At the ML-r2SCAN level, O5Sr2Te [Cc, No. 9] shows a mean electron effective mass of 0.55 electron masses.

According to ML-r2SCAN, CsSiNH4F14 [P1] has a mean electron effective mass of 21.4 electron masses.

At the ML-r2SCAN level, CaO4V [C2/c, No. 15] shows a mean electron effective mass of 4.9 electron masses.

At the ML-r2SCAN level, BaFKNb2O6 [Immm, No. 71] shows a mean electron effective mass of 0.65 electron masses.

According to ML-r²SCAN+rVV10, Br7ClI16Te4 [Cmce, No. 64] has a mean electron effective mass of 1.42 electron masses.

According to ML-r²SCAN+rVV10, In2KLiTe4 [P21212, No. 18] has a mean electron effective mass of 0.32 electron masses.

According to ML-r²SCAN+rVV10, Cl8EuLa2 [C2/m, No. 12] has a mean electron effective mass of 2.9 electron masses.

At the ML-r2SCAN level, Bi2Fr3LaO6 [P-3m1, No. 164] shows a mean electron effective mass of 1.25 electron masses.

According to ML-r2SCAN, H6Li2Sn [P42/mnm, No. 136] has a mean electron effective mass of 0.40 electron masses.

According to ML-r²SCAN+rVV10, C6H4S4 [P21/c, No. 14] has a mean electron effective mass of 2.57 electron masses.

At the ML-r2SCAN level, CoS3Sc [Pnma, No. 62] shows a mean electron effective mass of 1.39 electron masses.

According to ML-r²SCAN+rVV10, Bi2InK3 [Ibam, No. 72] has a mean electron effective mass of 0.107 electron masses.

At the ML-r2SCAN level, AcFe4O8Sr3 [Pmc21, No. 26] shows a mean electron effective mass of 0.86 electron masses.

At the ML-r²SCAN+U level, Mn3O4Sr [Pmmm, No. 47] shows a mean electron effective mass of 0.36 electron masses.

According to ML-r²SCAN+rVV10, B2Te3 [Imm2, No. 44] has a mean electron effective mass of 0.39 electron masses.

According to ML-r²SCAN+rVV10, Al2S5Tl2 [Cmcm, No. 63] has a mean electron effective mass of 0.82 electron masses.